Neural-network predictions (not simulated directly)

We ran ML-r2SCAN on an isolated Te impurity in silver (Fm3̄m) and found that its heat of solution from its element is 0.27 eV.

We ran ML-HSE06 + SOC on MgS0.9375Se0.0625/In0.1875Ga0.8125As on InP(110) (remark: this method failed a lab check) and found that its hole barrier from the first layer into the second is -2.19 eV.

We ran ML-r2SCAN on La₃AuGe (P1̄) and found that its bulk modulus is 48.7 GPa.

When a-P₂O₃ on top of ML tungsten diselenide is calculated with ML-r²SCAN with hybrid band edges (remark: a learned potential made the glass; this method failed a lab check), the electron barrier is 2.13 eV.

We ran ML-r²SCAN+rVV10 with HSE06 band edges on the CaO₂H₂(0001)/aluminum titanate (010) heterojunction and found that its valence offset (film less substrate) is 1.01 eV.

When K vacancy hopping in KSn₆O₃BrH₂S₂ (R3c) (ion charge: 1, path: the easiest) is calculated with ML-r²SCAN+rVV10 on a learned potential's paths, the migration barrier is 0.80 eV.

We ran ML-r²SCAN+rVV10 on SnSi₃C₄ (Pmn2₁) and found that its shear modulus is 168 GPa.

When Fe₇Pd₂Te₁₂ (P3̄1m) is calculated with ML-r²SCAN+rVV10, the estimated band gap is 0.00 eV.

When a-SiO₂/(La,Zr)Ox/a-HfO₂ (La:Zr = 75:25 in the interlayer) is calculated with ML-r2SCAN (remark: a learned potential made the glass; this method failed a lab check; the HfO2 is largely crystalline), the threshold shift is -0.522 V.

We ran ML-r2SCAN on the (103) surface of Fe6NiRh2 (I4/mmm) and found that its surface energy is 2.48 J/m2.

When cesium trifluoromethoxide (P1̄) is calculated with ML-r2SCAN, the electronic permittivity by r2SCAN is 2.01.

We ran ML-r2SCAN on YMg₃Co₉Hg₃ (C2) and found that its bulk modulus is 103 GPa.